Values estimated by a neural network for possibly hypothetical materials

compound  symmetry  functional  result
Y3AcO4Br4  Pmm2  ML-r²SCAN shifted to the HSE06 gap  birefringence at long wavelengths 0.06
LaZn4Sr2  I4/mcm  ML-r2SCAN  sunlight absorbed by an opaque piece 38 %
Rh4Cr  R-3m  ML-r2SCAN  spin polarisation of current 2 %
Fe9CuMo2  P6_3/mmc  ML-r2SCAN  density 8.4 g/cm³